Estimates, from a fitted model

For each compound: ML-estimated elastic constant C12 [GPa]; ML-estimated Debye temperature [K]; ML-estimated linear coefficient of thermal expansion [10⁻⁶/K]; ML-estimated highest phonon frequency [meV]
cubic KF₀.₈H₀.₂ (Fm3̄m, #225) = 15.5 313 32.3 59.8
hexagonal Rb₃As₀.₉₉Sb₀.₀₁ (P6₃/mmc, #194) = 12.4 135 39.5 14.9
cubic Bi₀.₉₈Zn₀.₀₂ (Im3̄m, #229) = 31.3 116 20.7 12.2
Fe₂.₁Ti₀.₉O₄ = 115 477 9.2 86.2